Surrogate-model predictions

According to ML-estimated r2SCAN+rVV10, P63/mmc Ta4AlC3(0001)/I41/a BaWO4(001) (remark: this method failed a lab check: work of separation) has a work of separation of 1.27 J/m².
At the ML-estimated r2SCAN+rVV10 level, Pnma Ru4Si3(001)/R-3m RbTmO2(10-11) (remark: this method failed a lab check: work of separation) shows a work of separation of 0.84 J/m².
At the ML-estimated r2SCAN+rVV10 level, a NiAl(110)/fluorite-type CdF2(111) stack (remark: this method failed a lab check: a work of adhesion's change between two substrates) shows a work of separation of 0.99 J/m².
At the ML-estimated r2SCAN+rVV10 level, a Ti(0001)/fluorite-type NiSi2(110) stack (remark: this method has passed no lab check, and failed one on pairs that react) shows a work of separation of 4.28 J/m².
According to ML-estimated r2SCAN+rVV10, Pm-3n Mo3Ga(111)/P63/mmc Ti2GaN(0001) has a work of separation of 4.44 J/m².
At the ML-estimated r2SCAN+rVV10 level, a Fe(110)/SiC(10−10) (4H type) stack (remark: this method failed its lab check) shows a work of separation of 3.66 J/m².
According to ML-estimated r2SCAN+rVV10, I-42m V3S(101)/C2/m MgV2O6(001) (remark: this method failed a lab check: work of separation) has a work of separation of 2.3 J/m².
According to ML-estimated r2SCAN+rVV10, Pm-3m PdCu3(111)/P6/mmm TaB2(0001) has a work of separation of 4.28 J/m².
At the ML-estimated r2SCAN+rVV10 level, P-6m2 MoP(10-11) on P-62m Pd2Si(10-10) shows a work of separation of 3.31 J/m².
At the ML-estimated r2SCAN+rVV10 level, Fm-3m Co2MnSi(111)/P42/mnm Ti2N(111) shows a work of separation of 4.28 J/m².
According to ML-estimated r2SCAN+rVV10, F-43m SiGe(110)/Pm-3m ScF3(110) has a work of separation of 0.99 J/m².
At the ML-estimated r2SCAN+rVV10 level, Fd-3m YNi2(110)/Pm-3m PrMg(110) shows a work of separation of 2.81 J/m².